Estimates, from a fitted model

ML-estimated band gap energy [eV]
Zn0.54Ni0.46Te 0.50
SrRu$_{1.6}$Ta$_{0.4}$O$_6$ 0.50
BaVCdBiO6 2.7
Mn4Pb2O9F2 1.7
Ag12 As2 S18 Sn3 Tl6 1.5
Nd$_{0.92}$La$_{0.08}$CrS$_3$ 1.2
Bi1 O12 Sr3 V3 2.6
Li$_{1.92}$Na$_{0.08}$CO$_3$ 7.1
C7 Mn2 O7 3.7
Al1 Ba4 P1 Sb4 Zn2 0.73
K2NaMgCl6 6.7
Rb$_3$NbS$_{3.87}$Se$_{0.13}$ (P$\bar{4}$3m, #215) 3.0
I3 Mn4 P2 2.1
NaYS$_{1.94}$Se$_{0.06}$ 3.9
Cs1 Ga1 O6 Sn2 3.7
B5 Cu6 N4 S7 2.6